Estimated by a model fitted to DFT

crystal & symmetry & case & method & remark & result \\
\hline
cubic GaAs & - & Ga–Ti complex (Ga$_{As}$–Ti$_{Ga}$) & ML-HSE06 & - & association energy for (Ga$_{As}$–Ti$_{Ga}$)$^{-}$ formed from Ga$_{As}^{-}$ + Ti$_{Ga}^{0}$ (energy cost of separating the pair) 1.03 eV \\
HfSiO4 & I41/amd & Te on O's site next to Y on Si's site & ML-HSE06 & shallow levels aren't counted & (0/−) CTL above the VBM 2.77 eV \\
monoclinic HfO2 & P21/c & Ag on Hf's site next to Ta on Hf's site & estimated HSE06 & - & association energy for (Ag$_{Hf}$–Ta$_{Hf}$)$^{-}$ formed from Ag$_{Hf}^{2-}$ + Ta$_{Hf}^{+}$ (energy cost of separating the pair) 0.67 eV \\
anatase TiO$_2$ & I4$_1$/amd & W interstitial migration, doubly positive & surrogate r2SCAN & - & migration barrier 1.73 eV \\
3C-SiC & F-43m & Bi on Si's site next to N on C's site & estimated HSE06 & shallow levels aren't counted & (2+/+) CTL above the VBM 1.68 eV \\
wurtzite GaN & - & Cd–Cl complex (Cd$_{Ga}$–Cl$_{i}$) & estimated HSE06 & - & association energy for (Cd$_{Ga}$–Cl$_{i}$)$^{+}$ formed from Cd$_{Ga}^{0}$ + Cl$_{i}^{+}$ (energy cost of separating the pair) 0.48 eV \\
diamond cubic Si & - & Be–Si complex (Be$_{Si}$–Si$_{i}$) & estimated HSE06 & - & association energy for Fermi level at the conduction band minimum (energy cost of separating the pair) 1.86 eV \\
alpha-Ge & - & Re–H complex (Re$_{Ge}$–H$_{i}$) & ML-estimated HSE06 & - & association energy for neutral pair from neutral constituents (energy cost of separating the pair) 1.78 eV \\
zinc blende GaP & F$\bar{4}$3m & Ti–H complex (Ti$_{Ga}$–H$_{i}$) & ML-estimated HSE06 & - & association energy for (Ti$_{Ga}$–H$_{i}$)$^{0}$ formed from Ti$_{Ga}^{+}$ + H$_{i}^{-}$ (energy cost of separating the pair) 1.19 eV \\
ordered Hf$_{0.5}$Zr$_{0.5}$O$_2$ & Pc & La–Ta complex (La$_{Zr}$–Ta$_{Zr}$), ordered alloy & ML-estimated HSE06 & - & association energy for Fermi level at the host's own trapped hole's level (energy cost of separating the pair) -0.11 eV \\
baddeleyite (ZrO$_2$) & - & Fe–Ga complex (Fe$_{Zr}$–Ga$_{Zr}$) & surrogate HSE06 & shallow levels aren't counted & (2+/+) CTL above the VBM 0.31 eV \\
α-quartz SiO2 & P3221 & Ga on O's site next to Na on Si's site & ML-predicted HSE06 & - & association energy for neutral pair from neutral constituents (energy cost of separating the pair) 8.9 eV \\